Machine-learning estimates, not calculations

When orthorhombic PdGe(011) covered by cubic Ac(111) is calculated with ML-predicted r²SCAN+rVV10, the work of separation is 2.6 J/m².
When hexagonal ScAl$_3$C$_3$(0001) covered by rhombohedral Zr$_3$O(0001) is calculated with ML-predicted r²SCAN+rVV10 (remark: this method failed a lab check: work of separation), the work of separation is 2 J/m².
When Fd-3m Fe3O4(100) on I4/mcm RbN3(112) is calculated with ML-predicted r²SCAN+rVV10 (remark: this method failed a lab check: work of separation), the work of separation is 1 J/m².
We ran ML-predicted r²SCAN+rVV10 on the V(110)/corundum-structured In$_2$O$_3$(01$\bar{1}$2) interface (remark: this method failed a lab check: a work of adhesion's change between two substrates) and found that its work of separation is 4.1 J/m².
When Fm-3m LaH2(111) on F-43m GaAs(111)B is calculated with ML-predicted r²SCAN+rVV10 (remark: this method failed a lab check: work of separation), the work of separation is 2 J/m².
When R-3m Y2C(0001) on F-43m GaN(111)A is calculated with ML-predicted r²SCAN+rVV10 (remark: this method failed a lab check: work of separation), the work of separation is 3.7 J/m².
When Al(001) on TaN(110) (rock salt structure) is calculated with ML-predicted r²SCAN+rVV10 (remark: this method has passed no lab check, and failed one on pairs that react), the work of separation is 3.2 J/m².
We ran ML-predicted r²SCAN+rVV10 on cubic ZrO$_2$(111) covered by tetragonal Mo$_2$N(001) (remark: this method failed a lab check: work of separation) and found that its work of separation is 2 J/m².
When Fm-3m HgPo(110) on I4/mmm TiGa3(112) is calculated with ML-predicted r²SCAN+rVV10, the work of separation is 1.4 J/m².
We ran ML-predicted r²SCAN+rVV10 on the TiN(001)/TaSi$_2$(0001) interface (remark: this method has passed no lab check, and failed one on pairs that react) and found that its work of separation is 2.4 J/m².
When Pm-3m TiIr3(100) on P63/mcm Hf5Ge3(10-10) is calculated with ML-predicted r²SCAN+rVV10, the work of separation is 5.7 J/m².
We ran ML-predicted r²SCAN+rVV10 on orthorhombic LaScO$_3$(100) covered by cubic FeCo(110) (remark: this method failed a lab check: work of separation) and found that its work of separation is 1.7 J/m².